Properties predicted by machine learning for possibly hypothetical materials (not simulated directly).

Calculations on amorphous SiO2/HfO2 with an oxide layer of 50% Be and 50% W with ML-r2SCAN (remark: a learned potential made the glass; this method failed a lab check; the HfO2 is largely crystalline) yield a ΔV<sub>T</sub> of 0.01 V.
With ML-r2SCAN, we obtain for amorphous SiO2/HfO2 with an oxide layer of 50% Ba and 50% Lu (remark: a learned potential made the glass; this method failed a lab check; the HfO2 is largely crystalline) a ΔV<sub>T</sub> of -0.87 V.
Calculations on amorphous SiO2/HfO2 with an oxide layer of 75% Ti and 25% Gd with ML-r2SCAN (remark: a learned potential made the glass; this method failed a lab check; the HfO2 is largely crystalline) yield a ΔV<sub>T</sub> of -0.14 V.
With ML-r2SCAN, we obtain for a-SiO<sub>2</sub>/a-HfO<sub>2</sub> (oxide layer: 75% P + 25% Sc) (remark: a learned potential made the glass; this method failed a lab check; the HfO2 is largely crystalline) a ΔV<sub>T</sub> of -0.39 V.
With ML-r2SCAN, we obtain for a-SiO<sub>2</sub>/a-HfO<sub>2</sub> (oxide layer: 75% Ta + 25% Te) (remark: a learned potential made the glass; this method failed a lab check; the HfO2 is largely crystalline) a ΔV<sub>T</sub> of -0.53 V.
Calculations on a-SiO<sub>2</sub>/a-HfO<sub>2</sub> (oxide layer: 50% C + 50% Ca) with ML-r2SCAN (remark: a learned potential made the glass; this method failed a lab check; the HfO2 is largely crystalline) yield a ΔV<sub>T</sub> of -0.77 V.
With ML-r2SCAN, we obtain for a-SiO<sub>2</sub>/a-HfO<sub>2</sub> (oxide layer: 75% Ra + 25% Sr) (remark: a learned potential made the glass; this method failed a lab check; the HfO2 is largely crystalline) a ΔV<sub>T</sub> of -1.19 V.
With ML-r2SCAN, we obtain for amorphous SiO<sub>2</sub>/HfO<sub>2</sub> with a mixed-oxide dipole layer (50% Mg, 50% In, 3.6×10¹⁴ cations/cm²) (remark: a learned potential made the glass; this method failed a lab check; the HfO2 is largely crystalline) a ΔV<sub>T</sub> of -0.26 V.
Calculations on amorphous SiO2/HfO2 with an oxide layer of 75% U and 25% Th with ML-r2SCAN (remark: a learned potential made the glass; this method failed a lab check; the HfO2 is largely crystalline) yield a ΔV<sub>T</sub> of -0.24 V.
Calculations on a-SiO<sub>2</sub>/a-HfO<sub>2</sub> (oxide layer: 75% Ac + 25% Li) with ML-r2SCAN (remark: a learned potential made the glass; this method failed a lab check; the HfO2 is largely crystalline) yield a ΔV<sub>T</sub> of -0.70 V.
With ML-r2SCAN, we obtain for a-SiO<sub>2</sub>/a-HfO<sub>2</sub> (oxide layer: 75% Lu + 25% Pm) (remark: a learned potential made the glass; this method failed a lab check; the HfO2 is largely crystalline) a ΔV<sub>T</sub> of -0.31 V.
Calculations on a-SiO<sub>2</sub>/a-HfO<sub>2</sub> (oxide layer: 75% Na + 25% U) with ML-r2SCAN (remark: a learned potential made the glass; this method failed a lab check; the HfO2 is largely crystalline) yield a ΔV<sub>T</sub> of -1.17 V.